formula & functional & remark & formation energy E_f [eV per atom] \\
\hline
a-Fe₆₁Si₁₃B₂₆ & ML-DFT (r2SCAN) & a learned potential made the glass & -0.05 \\